To the reader: each result here is what a machine-learned model estimates the named functional would give, not a calculation or measurement. Some random noise has been added.

Within ML-predicted HSE06, the binding energy for neutral defects (energy cost of separating the pair) for Ca on Si's site next to Nb on Si's site in diamond cubic Si (Fd-3m) comes to 3.3 eV.
The ML-predicted r²SCAN interfacial work of separation for the interface between indium(101) and Al-terminated aluminum diboride (0001) containing P impurities at 1.4e14 cm⁻² (remark: not checked against measurements) is 1.0 J/m2.
Going by ML-predicted HSE06, the E_b for neutral defects (isolated defects minus complex) for the magnesium–carbon complex (Mg_Ge–C_Ge) in α-germanium should be 1.3 eV.
Q: What is the ML-predicted HSE06 binding energy (positive if they attract) (between neutral defects) for the Ba-Na pair (Ba_{Ge}–Na_{Ge}) in α-Ge? A: 3.1 eV.
For a pair made of a Zn interstitial and O substituting for Ge (Zn_i–O_Ge) in zinc-blende Si0.5Ge0.5 (F-43m, #216, an ordered alloy), we find the ML-predicted HSE06 pair binding energy for neutral defects (energy cost of separating the pair) to be 2.8 eV.
We report the ML-predicted HSE06 binding energy for neutral defects (isolated defects minus complex) for a Mg–Cr defect pair (Mg_Si–Cr_i) in zinc-blende Si0.5Ge0.5 (an ordered alloy) as 1.8 eV.
In this work, the interfacial dopant segregation energy for the B_Ge substitutional defect located at the germanium(001)/zirconium monogermanide (FeB type) boundary (remark: an idealized interface) at the ML-predicted r²SCAN level is -0.92 eV.
With the ML-predicted HSE06 functional, the binding energy (energy released on pairing) for neutral pair from neutral constituents for Ga on Ge's site next to Ga on Ge's site in zinc-blende SiGe (F-43m, an ordered alloy) works out to 1.0 eV.
The binding energy (positive if they attract) (between neutral defects) for O on Si's site next to interstitial Pd in diamond cubic Si (Fd-3m), according to ML-predicted HSE06, is 2.1 eV.
The ML-predicted HSE06 number for the pair binding energy (neutral defects, positive = bound) of hafnium on a lattice site paired with a sodium interstitial in Si (elemental silicon) is about 1.0 eV.
The ML-predicted HSE06 functional places the vacancy-dopant cluster binding energy (amount by which the neutral cluster lies below all its isolated neutral parts) for a cluster of one Se and one Sb substituted next to a vacancy in diamond cubic Si at 4.1 eV.
The ML-predicted HSE06 result for the binding energy (positive if they attract) (between neutral defects) of Ti on Si's site next to interstitial Zr in diamond cubic Si (Fd-3m) is about 1.59 eV.
ML-predicted HSE06 binding energy of the complex for neutral defects (positive if bound) for C on O's site next to Cd on Zr's site in ZrSiO4 (I41/amd): 3.1 eV.
